Formula & Theory & Remark & Static dielectric constant \\
\hline
Se-Ge-S glass (41 at.% Ge and 7 at.% S, balance Se) & ML-r2SCAN meta-GGA & a learned potential made the glass & 13.1 \\
La-Al-O glass (cation ratio La:Al = 91:9) & ML-r2SCAN meta-GGA & a learned potential made the glass & 25.6 \\
SiHfON glass (23.5 at.% Si, 16.3 at.% Hf, 21.7 at.% O and 38.6 at.% N) & ML-r2SCAN meta-GGA & a learned potential made the glass & 13.4 \\
zirconium aluminum titanium oxide glass (Al/(Zr+Al+Ti) = 0.34, Ti/(Zr+Al+Ti) = 0.25) & ML-r2SCAN meta-GGA & a learned potential made the glass & 19.2 \\
tin aluminum gallium zinc oxide glass (Al/(Sn+Al+Ga+Zn) = 0.21, Ga/(Sn+Al+Ga+Zn) = 0.1, Zn/(Sn+Al+Ga+Zn) = 0.03) & ML-r2SCAN meta-GGA & a learned potential made the glass & 13.4 \\
SiBaON glass (30.5 at.% Si, 7.2 at.% Ba, 50.5 at.% O and 11.8 at.% N) & ML-r2SCAN meta-GGA & a learned potential made the glass & 7.27 \\
amorphous Al89Sr11 oxide & ML-r2SCAN meta-GGA & a learned potential made the glass & 8.9 \\
Te-Ge-In glass (22 at.% Ge and 11 at.% In, balance Te) & ML-r2SCAN meta-GGA & a learned potential made the glass & 28.5 \\
TaAlON glass (25.9 at.% Ta, 6.1 at.% Al, 56.5 at.% O and 11.6 at.% N) & ML-r2SCAN meta-GGA & a learned potential made the glass & 18.4 \\
amorphous Si69Ba21Nb5La5 oxynitride with 76% N & ML-r2SCAN meta-GGA & a learned potential made the glass & 12.0 \\
barium silicon titanium oxide glass (Si/(Ba+Si+Ti) = 0.4, Ti/(Ba+Si+Ti) = 0.13) & ML-r2SCAN meta-GGA & a learned potential made the glass & 11.4 \\
aluminum yttrium silicon oxide glass (Y/(Al+Y+Si) = 0.18, Si/(Al+Y+Si) = 0.12) & ML-r2SCAN meta-GGA & a learned potential made the glass & 9.6 \\